Al host with Tc solute at T = 500 K; ML-DFT-r2SCAN; free energy of segregation to grain boundaries: -0.28 eV
amorphous B34Ta32La25Si9 oxide; ML-r2SCAN+rVV10 (remark: a learned potential made the glass); formation energy: -3.08 eV/atom
AgTa0.25Sb0.75O3/KNbO3 on SrTiO3(001); an ML model of a dielectric-dependent hybrid with spin–orbit coupling (remark: this method failed a lab check); hole barrier from the first layer into the second: 0.51 eV
amorphous Si59Al24Ta17 oxynitride with 23% N; ML-DFT-r2SCAN (remark: a learned potential made the glass); formation energy: -2.45 eV/atom
a-SiO2/(Mg,Y)O_x/a-HfO2 (Mg:Y = 75:25 in the interlayer); ML-DFT-r2SCAN (remark: a learned potential made the glass; this method failed a lab check; the HfO2 is largely crystalline); threshold shift: -0.366 V
single-layer PbI2/Ni(100) interface; ML-r2SCAN+rVV10 with HSE06 band edges (remark: this method failed a lab check); electron barrier: 1.00 eV
amorphous Si33Se43Te24; ML-r2SCAN with HSE06's shift (remark: a learned potential made the glass; this method failed a lab check); predicted Tauc gap: 1.83 eV
tetragonal bismuth (#141), dilute Nb dopant; ML-DFT-r2SCAN; heat of solution from its element: 1.91 eV
monoclinic InGa2P3 (#9), Si incorporated on the P sublattice (Si_{P}); ML-r2SCAN with HSE06 band edges (remark: further charges may be stable); transition level above valence band (0/-1): 0.15 eV
hexagonal AlHfCu2Pd2 (#187); ML-DFT-r2SCAN; predicted band gap: 0.00 eV
triclinic Bi4Zr3O12 (#1), Hf incorporated on the Bi sublattice (Hf_{Bi}); ML-r2SCAN with HSE06 band edges (remark: further charges may be stable); transition level above valence band (0/-1): 3.38 eV
rhombohedral Zr4RhIr2 (#166); ML-DFT-r2SCAN; formation energy: -0.85 eV/atom
GaAs/In0.3125Al0.6875As0.0625P0.9375 heterojunction on a (110) InP substrate; ML-HSE06 with spin–orbit coupling (remark: this method failed a lab check); electron barrier from the first layer into the second: 0.51 eV
orthorhombic Ba5TaN4 (#47), (130)-oriented surface; ML-DFT-r2SCAN; work function: 2.28 eV
tetragonal LuMg4Zr4B2C4 (#127); ML-DFT-r2SCAN; plasma frequency: 2.66 eV
trigonal CdAlSiAs3 (#144), (10-10)-oriented surface, from the bulk band edges; ML-DFT-HSE06; ionization potential: 5.25 eV
amorphous Sb31Se69; ML-r2SCAN+D3 (remark: a learned potential made the glass); formation energy: -0.10 eV/atom
β-Al0.75Ga1.25O3/β-AlGaO3 heterojunction on a (001) β-Ga2O3 substrate; an ML model of a dielectric-dependent hybrid with spin–orbit coupling (remark: this method failed a lab check); electron barrier from the first layer into the second: 0.27 eV
Ni15PtV4 (P4/mmm); ML-DFT-r2SCAN; formation energy: -0.17 eV/atom
C in Ru at 450 K; ML-DFT-r2SCAN; free energy of segregation to grain boundaries: -1.09 eV
Hf2Si on 6H-SiC(0001); ML-DFT-r2SCAN; interface energy: 1.68 J/m²
Y2FeGe2 (P4/mbm), (110) surface; ML-DFT-r2SCAN; work function: 3.10 eV
Ge22In67Mg11 glass; ML-r2SCAN with HSE06's shift (remark: a learned potential made the glass; this method failed a lab check); predicted Tauc gap: 0.82 eV
amorphous 85.7SiO2-9.7Ta2O5-4.6Y2O3 (mol%); an ML model of a learned potential; density: 3.25 g/cm³